SnErGe(110) surface [Cmcm]; ML-r2SCAN; surface energy: 0.97 J m⁻²
InY$_{8}$S$_{4}$(105) surface [I4/mmm]; ML-r2SCAN; surface energy: 0.99 J m⁻²
V2CTe2 [P-3m1], (0001) surface; ML-r2SCAN+rVV10; surface energy: 0.20 J m⁻²
Ge$_{9}$O$_{2}$N$_{8}$(20-3) surface [C2/m]; ML-r2SCAN; surface energy: 0.90 J m⁻²
CdCs$_{6}$Cl$_{8}$(001) surface [Cm]; ML-r2SCAN+rVV10; surface energy: 0.20 J m⁻²
SrTeO$_{3}$(100) surface [P2$_{1}$/c]; ML-r2SCAN+rVV10; surface energy: 0.41 J m⁻²
CdGaPS [P3m1], (10-11) surface; ML-r2SCAN; surface energy: 0.73 J m⁻²
VNa$_{2}$As$_{2}$(010) surface [Ibam]; ML-r2SCAN+rVV10; surface energy: 0.40 J m⁻²
Au$_{8}$Se(110) surface [I4/mmm]; ML-r2SCAN; surface energy: 0.66 J m⁻²
Ca$_{2}$Pr$_{2}$O$_{5}$(101) surface [C2/m]; ML-r2SCAN; surface energy: 0.81 J m⁻²
Ta$_{2}$Ti$_{3}$GeC$_{4}$(0001) surface [P6$_{3}$/mmc]; ML-r2SCAN; surface energy: 2.18 J m⁻²
Fe7Mn2 [P-3m1], (0001) surface; ML-r2SCAN; surface energy: 2.37 J m⁻²
TaKO$_{3}$(010) surface [Amm2]; ML-r2SCAN; surface energy: 1.11 J m⁻²
Ag$_{3}$BaLi$_{2}$(10-10) surface [P6/mmm]; ML-r2SCAN+rVV10; surface energy: 0.71 J m⁻²
Zn$_{4}$Pd$_{4}$Ti(100) surface [I4/mmm]; ML-RPBE; surface energy: 1.20 J m⁻²
InHgTe$_{2}$(11-20) surface [P-3]; ML-r2SCAN+rVV10; surface energy: 0.33 J m⁻²